These calculated values have been blurred a little, so none is exact

Q: What does approximate HSE06 give for Al on B's site next to B on N's site in bulk hexagonal BN?
A: The fixed-charge binding energy (q = -2) is 0.74 eV.

Q: What does approximate HSE06 give for the C_O-Sc_Zr complex in baddeleyite (ZrO2)?
A: The +1/-3 level, VBM-referenced is 2.81 eV.

Q: What does approximate HSE06 give for a complex of substitutional C on the O sublattice and substitutional Sn on the Hf sublattice in monoclinic HfO2 (P21/c) (remark: some electrons of C_O–Sn_Hf(-4) may be the host's own)?
A: The position of the -2/-4 level above the VBM is 5.56 eV.

Task: estimate the approximate HSE06 result for Ga substituting for Ge paired with substitutional In on the Ge sublattice in germanium.
Answer: neutral binding energy -0.11 eV

Q: What does approximate HSE06 give for interstitial nitrogen in wurtzite GaN?
A: The transition level above valence band (+3/+2) is 0.3 eV.

Task: estimate the approximate HSE06 result for the La_Zr-Ti_Hf pair in Hf0.5Zr0.5O2 in hafnia's polar orthorhombic form, with Hf and Zr in alternate (001) planes (remark: the host may rearrange around La_Zr–Ti_Hf(+1)).
Answer: binding energy (positive if they attract) (La_Zr(0) + Ti_Hf(+1) → La_Zr–Ti_Hf(+1)) 0.68 eV

Task: estimate the approximate HSE06 result for a complex of a Cl_C substitution and a Sc_Si substitution in 4H-SiC.
Answer: binding energy (positive if they attract) (Cl_C(+3) + Sc_Si(-1) → Cl_C–Sc_Si(+2)) 1.79 eV

Task: estimate the approximate HSE06 result for the first-neighbour pair formed by a single H interstitial and Hf on the Al sublattice in corundum (Al2O3).
Answer: Fermi-level-dependent binding energy at mid-gap -0.53 eV